Surrogate-model predictions

P on O's site next to interstitial Cl in β-Ga2O3 [C2/m] was studied in ML-predicted HSE06 hybrid DFT, where its binding energy of the complex (positive if bound) for P_O^{+} + Cl_i^{+} ⇌ (P_O–Cl_i)^{2+} equals 0.78 eV.

La on Al's site next to interstitial H in wurtzite AlN [P63mc] was studied in surrogate HSE06 hybrid DFT, where its binding energy of the complex (positive if bound) for La_Al^{0} + H_i^{+} ⇌ (La_Al–H_i)^{+} equals 0.87 eV.

Within estimated HSE06 hybrid DFT, an In–Ta defect pair (In_Si–Ta_Si) in beta-N4Si3 (remark: shallow levels aren't counted) is found to have a (+/0) donor level below the conduction band of 5.74 eV.

Within surrogate HSE06 hybrid DFT, a Hf–Be defect pair (Hf_Al–Be_i) in alpha-Al2O3 (remark: shallow levels aren't counted) is found to have a (0/-) acceptor level above the valence band of 7.31 eV.

An In–Y defect pair (In_Zr–Y_Zr) in baddeleyite (O2Zr) was studied in ML-HSE06 hybrid DFT, where its binding energy of the complex (positive if bound) for In_Zr^{-} + Y_Zr^{-} ⇌ (In_Zr–Y_Zr)^{2-} equals -0.12 eV.

A Nb–P defect pair (Nb_Si–P_Si) in HfO4Si [No. 141] was studied in surrogate HSE06 hybrid DFT (remark: shallow levels aren't counted), where its (+/0) donor level above the valence band equals 5.16 eV.

Within ML-HSE06 hybrid DFT, a Ga–Zn defect pair (Ga_W–Zn_W) in 2H-Se2W [No. 194] (remark: shallow levels aren't counted) is found to have a (2-/3-) triple acceptor level above the valence band of 0.92 eV.

A B–Y defect pair (B_Hf–Y_Hf) in o-HfO2 [No. 29] was studied in ML-HSE06 hybrid DFT, where its binding energy of the complex (positive if bound) for B_Hf^{-} + Y_Hf^{-} ⇌ (B_Hf–Y_Hf)^{2-} equals 0.23 eV.

A N–F defect pair (N_O–F_i) in ordered Hf0.5Zr0.5O2 [No. 7] (compositionally ordered alloy) was studied in ML-HSE06 hybrid DFT, where its binding energy of the complex (positive if bound) for neutral pair from neutral constituents equals 1.73 eV.

N on S's site next to Si on Mo's site in 2H-MoS2 [P63/mmc] was studied in ML-predicted HSE06 hybrid DFT (remark: shallow levels aren't counted), where its (0/-) acceptor level above the valence band equals 0.21 eV.

Within ML-estimated HSE06 hybrid DFT, an Al–Si defect pair (Al_Ge–Si_Ge) in rutile GeO2 is found to have a binding energy of the complex (positive if bound) for Al_Ge^{-} + Si_Ge^{0} ⇌ (Al_Ge–Si_Ge)^{-} of 0 eV.

Within estimated r2SCAN meta-GGA, Ru migration by the interstitial mechanism in In2O3 [Ia-3] (bixbyite, charge +3) is found to have a migration barrier of 1.72 eV.

Within estimated HSE06 hybrid DFT, a defect pair of vanadium substituting for C and a C vacancy in 3C-CSi is found to have a binding energy of the complex (positive if bound) for E_F = E_v + E_g/2 of 0.46 eV.

Sc on Zn's site next to a vacancy of Zn in zinc-blende ZnS [F-43m] was studied in ML-predicted HSE06 hybrid DFT, where its binding energy of the complex (positive if bound) for Sc_Zn^{+} + V_Zn^{2-} ⇌ (Sc_Zn–V_Zn)^{-} equals 1.08 eV.

Within ML-predicted r2SCAN meta-GGA, diffusion of interstitial Au in anatase O2Ti (q=-1) is found to have a migration barrier of 1.01 eV.

Ca on Si's site next to Ge on Si's site in α-quartz SiO2 [P3221] was studied in ML-HSE06 hybrid DFT (remark: shallow levels aren't counted), where its (0/-) acceptor level above the valence band equals 2.53 eV.

Within ML-predicted HSE06 hybrid DFT, N on Ge's site next to interstitial F in diamond-cubic Ge [Fd-3m] is found to have a binding energy of the complex (positive if bound) for N_Ge^{+} + F_i^{-} ⇌ (N_Ge–F_i)^{0} of 1.13 eV.

Mn on Ga's site next to S on N's site in wurtzite GaN [P63mc] was studied in estimated HSE06 hybrid DFT, where its binding energy of the complex (positive if bound) for Mn_Ga^{0} + S_N^{+} ⇌ (Mn_Ga–S_N)^{+} equals 0.48 eV.

Within ML-HSE06 hybrid DFT, Mo on Sr's site next to a vacancy of Ti in tetragonal SrTiO3 [I4/mcm] is found to have a binding energy of the complex (positive if bound) for Fermi level at the host's own trapped hole's level of -0.54 eV.